# Properties predicted by machine learning for known or invented materials (not first-principles results)

[ML-DFT (r2SCAN)] CuIn₄ (C2/m): minimum unscreened plasma frequency = 6.94 eV
[ML-DFT (r2SCAN)] MgCuPt₂Ge₂ (P-3m1): minimum unscreened plasma frequency = 4.95 eV
[ML-DFT (r2SCAN)] V₂W₂Mn₃ (C2/m): minimum unscreened plasma frequency = 2.71 eV
[ML-DFT (r2SCAN)] Ta5Nb4Rh (P4/mmm): minimum unscreened plasma frequency = 4.02 eV
[ML-DFT (r2SCAN)] La₂Rh₃GaFe₄ (P-4m2): minimum unscreened plasma frequency = 2.04 eV
[ML-DFT (r2SCAN)] Nb5Fe3SnGe3 (Pmm2): minimum unscreened plasma frequency = 1.53 eV
[ML-DFT (r2SCAN)] NiRh₆Ga₅ (Immm): minimum unscreened plasma frequency = 2.88 eV
[ML-DFT (r2SCAN)] ZrIr₅B₂ (Immm): minimum unscreened plasma frequency = 4.00 eV
[ML-DFT (r2SCAN)] Ti₄CrAl₃ (P4/mmm): minimum unscreened plasma frequency = 1.40 eV
[ML-DFT (r2SCAN)] Pd₆PtCu (P4/mmm): minimum unscreened plasma frequency = 5.02 eV
[ML-r²SCAN+rVV10] La₄SnAsS₂ (P2/m): minimum unscreened plasma frequency = 2.96 eV
[ML-DFT (r2SCAN)] Cu3Ag4Au4 (Immm): minimum unscreened plasma frequency = 7.28 eV
[ML-DFT (r2SCAN)] In8Ga6Sn (R-3): minimum unscreened plasma frequency = 5.51 eV
[ML-DFT (r2SCAN)] Zn7In6Ga3Ir (C2/m): minimum unscreened plasma frequency = 4.82 eV
[ML-DFT (r2SCAN)] PuCo₂Ir₂ (I-4m2): minimum unscreened plasma frequency = 2.37 eV
[ML-DFT (r2SCAN)] Li₃₆Y₃MgMn₂Cu₆ (R3m): minimum unscreened plasma frequency = 2.43 eV
[ML-DFT (r2SCAN)] Fe₂Rh₅Al (Pbam): minimum unscreened plasma frequency = 2.76 eV
[ML-r²SCAN+rVV10] Y2NbSbPb2S3 (P-3m1): minimum unscreened plasma frequency = 0.76 eV
[ML-DFT (r2SCAN)] Ti₅Pt₆Au (Immm): minimum unscreened plasma frequency = 2.02 eV
[ML-DFT (r2SCAN)] La3Sc3Cu2Ge3Ru3 (C2/m): minimum unscreened plasma frequency = 1.68 eV
[ML-DFT (r2SCAN)] Zr₄Mo₂Ge₃P₃ (C2/c): minimum unscreened plasma frequency = 2.02 eV
[ML-r²SCAN+rVV10] LaAuSnS (R-3m): minimum unscreened plasma frequency = 0.87 eV
[ML-DFT (r2SCAN)] Ba₃YSc₂Cu₃O₁₁ (R3m): minimum unscreened plasma frequency = 0.11 eV
[ML-DFT (r2SCAN)] Hf₂Ga₂SiRh (Cmmm): minimum unscreened plasma frequency = 3.02 eV